Within ML-r²SCAN, In₆ZrMg₂ (#191) is found to have a bulk modulus B of 56 GPa.

Within ML-r2SCAN+rVV10, SrCaMgCl6 (Pbcm) is found to have a bulk modulus B of 37.6 GPa.